Estimates, from a fitted model

Table. ML-estimated coefficient of thermal conductivity [W/(m K)].
LaCo₅Sb₃, 3.62
CuFeTe₀.₄S₁.₆, 5.9
Mn0.5S0.5As (P63/mmc), 5.7
Fe₁.₈₉Mg₀.₁₁SiO₄, 2.95
TaNiPO₆, 4.35
TmP, 9.8
KAg₉Te₅, 0.211
RbYb₂Cl₇, 0.90
CsMn₂Br₅, 0.73
CsCo₃F₉, 1.88
Ga0.8B0.2N, 16.2
Ag₅SnP₃, 5.8
SeF₆, 1.47
Ca₂.₉Gd₁.₁Bi₃, 1.42
Cd₀.₁₄Mg₀.₈₆Te, 2.43
Sc₃CuInS₇, 2.39
K6InSb3, 0.80
NbAgGeO₅, 1.40
Ag₃NbS₃.₂Y₀.₈, 3.02
Na₂BCuF₇, 1.78
Ho₁.₉₈Co₀.₀₂O₃, 7.3
Zn₀.₉Mg₀.₁Se, 5.3
Na₂BeSe₄Sn, 1.15
K₃GdNiF₈, 1.81